Surrogate-model predictions

With ML-r2SCAN+rVV10, we obtain for SrTiO3 (100) [Pm-3m] on AlGaAs2 (100) [P-4m2] [zincblende (110)] an ideal work of separation of 1 J m⁻².
Calculations on ZrGe2 (010) [Cmcm] on KTaO3 (110) [Pm-3m] with ML-r2SCAN+rVV10 (remark: this method failed a lab check: work of separation) yield an ideal work of separation of 1.7 J m⁻².
With ML-r2SCAN+rVV10, we obtain for Fm-3m Cu(110) on Fm-3m Li3Sb(100) (remark: this method failed a lab check: work of separation) an ideal work of separation of 1.7 J m⁻².
Calculations on TiAl3 (101) [I4/mmm] on FePd (001) [P4/mmm] with ML-r2SCAN+rVV10 yield an ideal work of separation of 4.4 J m⁻².
With ML-r2SCAN+rVV10, we obtain for Au (110) [Fm-3m] on ThN (100) [Fm-3m] an ideal work of separation of 2.5 J m⁻².
With ML-r2SCAN+rVV10, we obtain for Pd3B (010) [Pnma] on Ta2C (0001) [P-3m1] an ideal work of separation of 4.2 J m⁻².
Calculations on Nb4N5 (100) [I4/m] on TaN (100) [Fm-3m] with ML-r2SCAN+rVV10 yield an ideal work of separation of 2.6 J m⁻².
With ML-r2SCAN+rVV10, we obtain for VB2 (10-11) [P6/mmm] on Nb2Se (001) [C2/m] an ideal work of separation of 1.7 J m⁻².
With ML-r2SCAN+rVV10, we obtain for P42/mnm CrO2(110) on Im-3m V(110) an ideal work of separation of 4.4 J m⁻².
With ML-r2SCAN+rVV10, we obtain for Pm-3m LaZn(100) on F-43m BP(110) (remark: this method failed a lab check: work of separation) an ideal work of separation of 2.4 J m⁻².
Calculations on Ta2Se (001) [P4/nmm] on SrSn (010) [Cmcm] with ML-r2SCAN+rVV10 yield an ideal work of separation of 0.7 J m⁻².
Calculations on Nb5N6 (0001) [P63/mcm] on GdGaO3 (110) [Pnma] with ML-r2SCAN+rVV10 (remark: this method failed a lab check: work of separation) yield an ideal work of separation of 2.8 J m⁻².
With ML-r2SCAN+rVV10, we obtain for NbAu2 (11-20) [P6/mmm] on TaN (11-20) [P-6m2] an ideal work of separation of 3.8 J m⁻².
With ML-r2SCAN+rVV10, we obtain for a Co (0001)/W-terminated WC (0001) (tungsten carbide type) stack (remark: this method has passed no lab check, and failed one on pairs that react) an ideal work of separation of 5.4 J m⁻².
Calculations on Zr2Se (010) [Pnnm] on Sb2Te (0001) [P-3m1] with ML-r2SCAN+rVV10 yield an ideal work of separation of 1.8 J m⁻².
With ML-r2SCAN+rVV10, we obtain for Bi2Te2S (0001) [R-3m] on Ba3V2O8 (0001) [R-3m] an ideal work of separation of 0.3 J m⁻².
Calculations on NdHg (111) [Pm-3m] on InPS4 (100) [I-4] with ML-r2SCAN+rVV10 (remark: this method failed a lab check: work of separation) yield an ideal work of separation of 2.5 J m⁻².
With ML-r2SCAN+rVV10, we obtain for Th (111) [Fm-3m] on CuGaSe2 (110) [I-42d] (remark: this method failed a lab check: work of separation) an ideal work of separation of 2.2 J m⁻².
Calculations on Mg (0001) [P63/mmc] on LaSeF (0001) [P63/mmc] with ML-r2SCAN+rVV10 (remark: this method failed a lab check: work of separation) yield an ideal work of separation of 0.5 J m⁻².
Calculations on Li(110) on Ga2O3(11−20) (corundum structure) with ML-r2SCAN+rVV10 (remark: this method failed a lab check: a work of adhesion's change between two substrates) yield an ideal work of separation of 2.5 J m⁻².
With ML-r2SCAN+rVV10, we obtain for ZrB2 (11-20) [P6/mmm] on TaN (10-11) [P-6m2] an ideal work of separation of 4.1 J m⁻².
With ML-r2SCAN+rVV10, we obtain for PbTe (111) [Fm-3m] on NiF2 (100) [P42/mnm] an ideal work of separation of 0.4 J m⁻².
With ML-r2SCAN+rVV10, we obtain for CoSn (10-10) [P6/mmm] on YH2 (111) [Fm-3m] an ideal work of separation of 2.1 J m⁻².
With ML-r2SCAN+rVV10, we obtain for Pmmn RuB2(110) on I4/mmm Pt2Si(101) an ideal work of separation of 2.9 J m⁻².
With ML-r2SCAN+rVV10, we obtain for Na (110) [Im-3m] on B2O3 (01-11) [P3121] (remark: this method failed a lab check: work of separation) an ideal work of separation of 0.5 J m⁻².
Calculations on P-6m2 WC(10-10) on C2/m Pt3Si(110) with ML-r2SCAN+rVV10 yield an ideal work of separation of 3.5 J m⁻².
With ML-r2SCAN+rVV10, we obtain for P4/mmm FePt(101) on P2/c InNbO4(010) (remark: this method failed a lab check: work of separation) an ideal work of separation of 1.3 J m⁻².
With ML-r2SCAN+rVV10, we obtain for V3S (110) [I-42m] on SrS (100) [Fm-3m] (remark: this method failed a lab check: work of separation) an ideal work of separation of 1.1 J m⁻².
With ML-r2SCAN+rVV10, we obtain for Pd4S (100) [P-421c] on TaS2 (0001) [P63/mmc] an ideal work of separation of 1.6 J m⁻².
Calculations on TiB (101) [Pnma] on Li (110) [Im-3m] with ML-r2SCAN+rVV10 yield an ideal work of separation of 2.6 J m⁻².
Calculations on WN (10-10) [P-6m2] on TiRu (100) [Pm-3m] with ML-r2SCAN+rVV10 yield an ideal work of separation of 4.3 J m⁻².
Calculations on TiO2 (101) [I41/amd] on Na3OCl (110) [Pm-3m] with ML-r2SCAN+rVV10 yield an ideal work of separation of 1 J m⁻².